Estimates from a network trained on simulations:

We ran ML-r2SCAN+rVV10 on Mg₃SbAs (P3m1) and found that its G is 22.4 GPa.
When ZrSc₂Ti₂P₄ (Pnma) is calculated with ML-PBEsol + spin-orbit coupling, the resistivity ρ at 300 K is 67 μΩ·cm.
When Pb on Cd's site in SrPbCdO2Br2 (Cm) (in the growth that favours it most) is calculated with ML-r2SCAN with HSE06 band edges (remark: further charges may be stable), the defect formation enthalpy with the Fermi energy at midgap is 0.31 eV.
We ran ML-HSE06 on Li₅AgAs₂ (R3̄m) and found that its predicted band-gap energy is 1.05 eV.
We ran ML-r2SCAN on a-N₅₆Fe₁₉Zr₁₅Si₁₀ (remark: a learned potential made the glass) and found that its formation energy per atom (E_form) is -0.89 eV atom⁻¹.
When NiIn2GeO6 (R3) is calculated with ML-r2SCAN+U and HSE06, the static dielectric constant ε0 is 11.8.
When a neutral Mg vacancy in MgTiSb2O8 (Cmm2) (Mg-rich) is calculated with ML-r2SCAN, the defect formation enthalpy ΔHf is 9.83 eV.
We ran ML-r2SCAN on the (010) LiCdTiNbO₆ surface (Pc) and found that its ionization potential is 6.95 eV.
When In0.6875Al0.125Ga0.1875As/In0.0625Al0.9375As0.375Sb0.625 on Ge(110) is calculated with ML-HSE06 + spin-orbit coupling (remark: this method failed a lab check), the conduction band offset ΔEc (positive if lower in In₀.₆₈₇₅Al₀.₁₂₅Ga₀.₁₈₇₅As) is 0.23 eV.
We ran ML-r2SCANh on GeSi7 (P-43m) and found that its static dielectric constant ε0 is 11.4.
When cubic NaF (100) deposited on cubic TaN (100), coincidence cell 2 is calculated with ML-r2SCAN+rVV10 (remark: this method failed a lab check), the separation work is 0.61 J m⁻².
When orthorhombic Ba₂ZnAs₂ (110) deposited on hexagonal MoSe₂ (0001), coincidence cell 2 is calculated with ML-r2SCAN+rVV10 (remark: this method failed a lab check), the separation work is 0.42 J m⁻².
When Ga₀.₅In₀.₅As/MgS₀.₃₇₅Se₀.₃₁₂₅Te₀.₃₁₂₅, strained to InP (110) is calculated with ML-HSE06 + spin-orbit coupling (remark: this method failed a lab check), the valence band offset ΔEv (positive if lower in MgS₀.₃₇₅Se₀.₃₁₂₅Te₀.₃₁₂₅) is 1.16 eV.
We ran ML-r2SCAN+U on Ba₃MgLi₄O₁₂ (Imm2) and found that its effective hole mass is 3.4 m_e.
We ran ML-r2SCAN with HSE06's shift on amorphous 63HfO₂-28.8P₂O₅-8.2Y₂O₃ (mol%) (remark: a learned potential made the glass; this method failed a lab check) and found that its predicted Tauc gap is 6.17 eV.
We ran ML-r2SCAN+U on Mn₂Ti₃W(FeO₄)₆ (P1̄) and found that its E_f is -2.07 eV atom⁻¹.
We ran ML-r2SCAN with HSE06's shift on amorphous Sb32Ge25Se43 (remark: a learned potential made the glass; this method failed a lab check) and found that its predicted Tauc gap is 0.66 eV.
We ran ML-r2SCAN on (Gd,V)Ox-inserted amorphous SiO₂/HfO₂ (inserted cations: 50% Gd, 50% V) (remark: a learned potential made the glass; this method failed a lab check; the HfO2 is largely crystalline) and found that its ΔVth is -0.259 V.
When Im-3m Nb(110) on P63/mmc NiSb(10-10) is calculated with ML-r2SCAN+rVV10 (remark: this method failed a lab check), the separation work is 2.78 J m⁻².
When BW₆O₁₈ (P6) is calculated with ML-r2SCAN, the G is 79 GPa.
When Ba0.5Sr0.5HfO3/La0.5Y0.5ScO3 on GdScO3(001) is calculated with an ML model of a dielectric-dependent hybrid + spin-orbit coupling (remark: this method failed a lab check), the conduction band offset ΔEc (positive if lower in Ba₀.₅Sr₀.₅HfO₃) is 0.89 eV.
We ran ML-r2SCAN on Cs₃AlTi₂O₇ (I4̄2m) and found that its effective hole mass is 7.0 m_e.
When Cd5Te4Se (R3m) is calculated with ML-r2SCAN+rVV10 (remark: without LO-TO splitting), the maximum zone-center phonon frequency (no LO-TO splitting) is 183 cm-1.
When the (100) MgCoSnIrSbO₈ surface (P2₁2₁2₁) is calculated with ML-r2SCAN, the surface energy is 1.05 J m⁻².
We ran ML-r2SCAN on In₃Ir(BO₃)₄ (P1̄) and found that its effective hole mass is 6.7 m_e.
We ran an ML model of the study of a defect (r2SCAN, against HSE06's band edges) on interstitial H in Cu2CdSnSe3S (Cm) (remark: further charges may be stable) and found that its defect formation energy at mid-gap under the most favorable growth conditions is 1.27 eV.
When LaInGeS₄ (P2₁) is calculated with ML-r2SCAN+rVV10, the predicted band-gap energy is 1.68 eV.
We ran ML-r2SCAN on Ti₃Cu₂Au (P4mm) and found that its plasma frequency ωp is 3.10 eV.
We ran ML-r2SCAN on the (114) BeAl₂S₄ surface (I4̄) and found that its surface energy is 0.79 J m⁻².
We ran ML-r2SCAN+rVV10 on amorphous 58.8SnO₂-28.2ZnO-13Ga₂O₃ (mol%) (remark: a learned potential made the glass) and found that its mass density (ρ) is 6.17 g/cm^3.
When a dilute Ag solute in W is calculated with ML-r2SCAN, the solution energy E_sol (elemental solute reference) is 2.68 eV.
We ran ML-r2SCAN+rVV10 with HSE06 band edges on 1L-GaSe contacted by Ta₂Se (remark: this method failed a lab check) and found that its Ec − EF at the interface is 0.50 eV.